compound & space group & case & functional & remark & result \\
\hline
Ti11Ir2Os2W & P-42m & - & ML-r2SCAN & - & ħω_p 2.74 eV \\
gittinsite (CaZrSi2O7) & - & Al_Si center & ML-HSE06 & further charges may be stable & E(0/−) - E_VBM 0.95 eV \\
film of Ru(0001) on KCl(001) & - & - & ML-r2SCAN+rVV10 & this method failed a lab check & work of separation W_sep 0.47 J/m² \\
Tl2NaMnF6 & I4/mmm & - & ML-HSE06, on the structure from r2SCAN+U & - & electronic contribution to the dielectric constant 2.82 \\
Ta2GeC & P63/mmc & migration of the Ge vacancy, path: the easiest & ML-r2SCAN on a learned potential's paths & - & migration energy 1.19 eV \\
lithium tetrachlorogallate & I-4 & - & ML-r2SCAN & - & formation energy from the elements -1.62 eV atom⁻¹ \\
Tl(10-10) contact to 1L-Bi2Te3 & - & - & ML-r2SCAN+rVV10 & - & unrelaxed W_sep 0.45 J/m² \\
HgBe2Te3 & P3m1 & - & ML-G0W0 with spin-orbit coupling & - & estimated band gap Eg 1.71 eV \\
a-Ta-Hf-Ca-B-O (cation ratio Ta:Hf:Ca:B = 54:19:18:9) & - & - & ML-r2SCAN & a learned potential made the glass & DC dielectric constant 16.2 \\
Li3GaSiO5 & Pna21 & - & ML-r2SCAN & - & me* 0.54 m0 \\
C19H14IN & P-1 & - & ML-HSE06 & - & electronic contribution to the dielectric constant 3.22 \\
Os on amorphous HfSiO4 & - & - & ML-r2SCAN & a learned potential made the glass; this method failed a lab check & effective work function of the metal on the dielectric 4.71 eV \\
Th2NiIn & P21/m & - & ML-r2SCAN+rVV10 & - & estimated band gap Eg 0.00 eV \\
Zn3CoTaN4 & Pnma & (101) surface, from the bulk band edges & ML-r2SCAN & - & ionisation energy 4.33 eV \\
amorphous SiO2–HfO2 dielectric stack incorporating a layer of Ta–Sr–O with cation fractions of 75% Ta and 25% Sr & - & - & ML-r2SCAN & a learned potential made the glass; this method failed a lab check; the HfO2 is largely crystalline & Vth shift -0.440 V \\
Ru3Pd2 & I4/mmm & - & ML-r2SCAN+D4 & - & formation energy from the elements 0.11 eV atom⁻¹ \\
Zr2Rh3Ir & R-3m & - & ML-r2SCAN & - & formation energy from the elements -0.76 eV atom⁻¹ \\
(110)-oriented Hf3MgZn2O9 surface & P4/n & - & ML-RPBE & - & RPBE-calculated oxygen adsorption energy ΔE_O* 2.57 eV \\
amorphous Ni42Zn58 & - & - & ML-r2SCAN & a learned potential made the glass; the modulus is about 15% above a fully relaxed glass's & modulus of elasticity in tension 94 GPa \\
AuSr on top of a-ZrO2 & - & - & ML-r2SCAN & a learned potential made the glass; this method failed a lab check & effective work function of the metal on the dielectric 3.56 eV \\
ScO2H & R-3m & - & ML-r2SCAN+U and HSE06 & - & electronic contribution to the dielectric constant 3.41 \\
SrPtCu3 & Cmcm & (111) surface & ML-PBEsol & - & surface energy γ 1.15 J/m² \\
MoCo6Ga5 & Cmmm & - & ML-r2SCAN & - & incompressibility 186 GPa \\
TiGeTe6 & C2/m & H_i center, in the growth that favours it most & ML-r2SCAN+rVV10 with HSE06 band edges & further charges may be stable & ΔHf (EF = E_VBM + Eg/2) 1.48 eV \\